Learned estimates of DFT results for known or invented materials.

formula; space group; theory; plasma frequency [eV]
ScNi2Au; P4/mmm; ML-r²SCAN; 2.60
AlFe₁₄Ge; C2/m; ML-r²SCAN; 4.50
AlNi₆Zr; P4/mmm; ML-r²SCAN; 2.93
Ba₃Ca₂Cr₂Nb₂O₁₀; P4/mmm; ML-r²SCAN; 2.04
HfO₄Sc₂Zr; P2/m; ML-r²SCAN; 4.12
Sn₂Zn; I4/mmm; ML-r²SCAN; 9.63
CuNi₃Ru₄; Cmc2₁; ML-r²SCAN; 3.59
Ag₅Hf₄Mg; P4/mmm; ML-r²SCAN; 4.58